Estimates for ideal, clean interfaces

HoTl (100)/Bi2TeO6 (010) junction / estimated r²SCAN+rVV10 (remark: this method failed a lab check: work of separation) / interface separation energy 5.3 J/m²
PtS (101)/BaWO4 (001) junction / estimated r²SCAN+rVV10 / interface separation energy 0.6 J/m²
Nb2Se3 (10-1)/B (11-20) junction / estimated r²SCAN+rVV10 (remark: this method failed a lab check: work of separation) / interface separation energy 1.6 J/m²
Ti8C5 (0001)/SrMg (110) junction / estimated r²SCAN+rVV10 / interface separation energy 2.3 J/m²
Ti6O (10-10)/MgPdF6 (01-12) junction / estimated r²SCAN+rVV10 (remark: this method failed a lab check: work of separation) / interface separation energy 9.6 J/m²
Al (100)/Fe3Al (110) junction / estimated r²SCAN+rVV10 / interface separation energy 3.5 J/m²
LaZn (100)/HfO2 (010) (Pbca) junction / estimated r²SCAN+rVV10 (remark: this method failed a lab check: work of separation) / interface separation energy 2.6 J/m²
AlF3 (01-12)/Ba2HfS4 (001) junction / estimated r²SCAN+rVV10 / interface separation energy 0.7 J/m²
Fd-3m LaRh2(111) on I4/mmm Rb2CaH4(001) / estimated r²SCAN+rVV10 (remark: this method failed a lab check: work of separation) / interface separation energy 0.9 J/m²
Ti (10-11)/Ir (111) junction / estimated r²SCAN+rVV10 / interface separation energy 6.3 J/m²
BaAg2 (011)/CaH2 (011) junction / estimated r²SCAN+rVV10 (remark: this method failed a lab check: work of separation) / interface separation energy 1 J/m²
BaCu2O2 (112)/SrAs (10-10) junction / estimated r²SCAN+rVV10 / interface separation energy 1.7 J/m²
NiSi2 (110)/HfSi2 (021) junction / estimated r²SCAN+rVV10 / interface separation energy 2 J/m²
Rh2P (110)/Pt (111) junction / estimated r²SCAN+rVV10 / interface separation energy 3.4 J/m²
YCu5 (11-21)/RbTbSe2 (10-14) junction / estimated r²SCAN+rVV10 (remark: this method failed a lab check: work of separation) / interface separation energy 1.1 J/m²
Ti3AlC (100)/LuPd (100) junction / estimated r²SCAN+rVV10 / interface separation energy 3.1 J/m²
PtSn (10-10)/CaMg2As2 (10-11) junction / estimated r²SCAN+rVV10 (remark: this method failed a lab check: work of separation) / interface separation energy 1 J/m²
Ge3N4 (10-10)/YScO3 (001) junction / estimated r²SCAN+rVV10 / interface separation energy 2.8 J/m²
ZnTiO3 (0001)/PrN (100) junction / estimated r²SCAN+rVV10 / interface separation energy 1.5 J/m²
rhombohedral MoS2 (0001)/La2O2Te (103) junction / estimated r²SCAN+rVV10 / interface separation energy 0.4 J/m²
Pnma CoB(001) on Pm-3m LaZn(110) / estimated r²SCAN+rVV10 / interface separation energy 3.6 J/m²
Ir (110)/NdSF (001) junction / estimated r²SCAN+rVV10 (remark: this method failed a lab check: work of separation) / interface separation energy 2.2 J/m²
TiAl (101)/FeB-type HfSi (111) / estimated r²SCAN+rVV10 (remark: this method has passed no lab check, and failed one on pairs that react) / work of interfacial separation per unit area 3.1 J/m²
Pt (111)/BaCu2Se2 (100) junction / estimated r²SCAN+rVV10 (remark: this method failed a lab check: work of separation) / interface separation energy 2.3 J/m²
Pm-3m PrB6(111) on Pm-3m ThRh3(111) / estimated r²SCAN+rVV10 / interface separation energy 3.9 J/m²
Ni3Si (111)/ZrSe2 (0001) junction / estimated r²SCAN+rVV10 (remark: this method failed a lab check: work of separation) / interface separation energy 1 J/m²
LaTe (100)/ScAl3 (100) junction / estimated r²SCAN+rVV10 / interface separation energy 1.3 J/m²
RbLuSe2 (0001)/PbS (111) junction / estimated r²SCAN+rVV10 / interface separation energy 1 J/m²
ZnCl2 (010)/Cu2CdGeTe4 (001) junction / estimated r²SCAN+rVV10 / interface separation energy 0.6 J/m²
Na (110)/CoSn2 (100) junction / estimated r²SCAN+rVV10 / interface separation energy 1.3 J/m²
Na (110)/SrAl4O7 (100) junction / estimated r²SCAN+rVV10 (remark: this method failed a lab check: work of separation) / interface separation energy 0.7 J/m²
SrZnF4 (001)/NaCl (100) junction / estimated r²SCAN+rVV10 / interface separation energy 0.7 J/m²